ML estimates for real and hypothetical materials.

1. (116) CuC$_8$ surface (space group Pmmm): ML-r2SCAN+rVV10 work function Φ 4.4 eV
2. amorphous Zr$_{0.51}$Ni$_{0.29}$B$_{0.14}$Ir$_{0.06}$: ML-r2SCAN meta-GGA (remark: a learned potential made the glass) mass density 7.8 g/cm^3